Properties predicted by machine learning for real and hypothetical materials

ML-HSE06 run on amorphous Se85Sc15 oxide (remark: a learned potential made the glass) finished: predicted gap with tail states = 4.4 eV
ML-r²SCAN run on amorphous Si75Y13Al12 oxide (remark: a learned potential made the glass) finished: predicted gap with tail states = 4.8 eV
ML-HSE06 run on amorphous aluminum germanium lanthanum oxide (Al0.57Ge0.25La0.18O1.625) (remark: a learned potential made the glass) finished: predicted gap with tail states = 5.1 eV
ML-r2SCAN+D3 run on amorphous Sb42Ga7S21Se30 (remark: a learned potential made the glass) finished: predicted energy gap excluding band tails = 1.4 eV
ML-r2SCAN+D3 run on amorphous Si6Se94 (remark: a learned potential made the glass) finished: predicted energy gap excluding band tails = 1.7 eV
ML-HSE06 run on a-Te-Ge-Se (37 at.% Ge and 10 at.% Se, balance Te) (remark: a learned potential made the glass) finished: predicted energy gap excluding band tails = 1.3 eV
ML-r2SCAN+D3 run on amorphous Ge8Sb21S53Se18 (remark: a learned potential made the glass) finished: predicted energy gap excluding band tails = 1.7 eV
ML-HSE06 run on a-Si28.6Sr8.5O57.2N5.7 (remark: a learned potential made the glass) finished: predicted gap with tail states = 4.7 eV